Q: What does ML-r²SCAN+rVV10 give for RbB₄CN₃ (P2₁, monoclinic)?
A: The me* is 0.6 mₑ.

Q: What does ML-r²SCAN+rVV10 give for SrAl₄Se₇ (Pmn2₁, orthorhombic)?
A: The me* is 0.5 mₑ.

Q: What does ML-r²SCAN+rVV10 give for C₁₈H₃₄B₂FeN₂ (P1̄, triclinic)?
A: The me* is 11 mₑ.

Task: estimate the ML-r2SCAN result for LiCa2GeO3N (Pmn21).
Answer: me* 0.4 mₑ